Estimated by a model fitted to DFT

CdTe (F-43m), Ru migration by the interstitial mechanism, zinc-blende, charge +1 by ML-predicted HSE => migration barrier 0.71 eV